# Output of a DFT surrogate for materials that may not exist

ML-r2SCANh run on BeCdSi2As4 (space group I-4) (remark: without LO-TO splitting) finished: highest-frequency Γ mode without LO–TO splitting = 483 cm-1